The numbers that follow are not calculations or measurements: all are machine-learned estimates of what the specified method would give. Some random noise has been added.

Turning to the complex formed when one Ag atom in an interstitial position joins a vacant site bordered by three In in substitutional positions in Si, the ML-HSE06 capture energy (drop in energy on adding one neutral interstitial to the neutral cluster) amounts to 2.35 eV.
Density functional theory with ML-HSE06 puts the sequential binding energy (energy with which the preformed neutral cluster holds one further neutral interstitial) for the complex formed when a single Mn interstitial joins a vacant site bordered by four N in substitutional positions in diamond cubic Si (Fd-3m) at 0.7 eV.
We report the ML-HSE06 binding energy (positive if they attract) (between neutral defects) for the (Pt_i–Pt_i) defect complex in diamond-cubic Ge as 1.4 eV.
Estimated interstitial-to-cluster binding energy for an extra Nb atom between lattice sites attached to a single Al3V defect in diamond-cubic Ge (No. 227) (remark: all defects neutral) (ML-HSE06): 2.3 eV.
The ML-HSE06 number for the binding energy of the complex (positive means attraction) for neutral defects of Zr on Ge's site next to interstitial Cu in diamond-cubic Ge (Fd-3m) is 2.3 eV.
With ML-HSE06, the sequential binding energy (energy with which the preformed neutral cluster holds one further neutral interstitial) for the defect in diamond cubic Si made by adding one Au atom in an interstitial position to a vacant site bordered by three Al in substitutional positions is 4.1 eV.
For the complex formed by a substitutional Sc dopant and a substitutional Mo dopant in elemental silicon, ML-HSE06 gives the E_bind (energy released on pairing) for neutral pair from neutral constituents as 2.4 eV.
ML-HSE06 | the vacancy-dopant cluster Se2NV in diamond cubic Si (remark: all defects neutral) | overall binding energy | 7.96 eV
We consider Fe on Si's site next to Se on Ge's site in zinc-blende SiGe (F-43m, an ordered alloy), for which the ML-HSE06 association energy for neutral defects (> 0 is attractive) is about 2.3 eV.
The E_bind (energy released on pairing) for neutral pair from neutral constituents that ML-HSE06 assigns to O on Ge's site next to interstitial Mn in diamond-cubic Ge (Fd-3m) is 2.76 eV.
